Q: What does ML-r²SCAN give for BePdTeO6 (C2/c) (remark: without LO-TO splitting)?
A: The highest zone-center phonon is 787 cm⁻¹.

Q: What does ML-r2SCAN+rVV10 give for RaSeF (C2/m)?
A: The shear modulus is 20.5 GPa.

Q: What does ML-r²SCAN give for LuCuW2O8 (P-1)?
A: The electronic permittivity by r2SCAN is 5.30.

Q: What does ML-HSE06 + SOC give for an In0.125Al0.75Ga0.125As/InGaAs (37.5% In) heterostructure, (001) orientation, at the in-plane lattice constant of AlAs0.625Sb0.375 (remark: this method failed a lab check)?
A: The electron barrier from the first layer into the second is -0.73 eV.